Estimated by a model fitted to DFT

Task: estimate the surrogate HSE06 result for F on C's site next to S on C's site in 4H-SiC (remark: shallow levels aren't counted).
Answer: location of ε(+2/+1) above the valence band edge 2.04 eV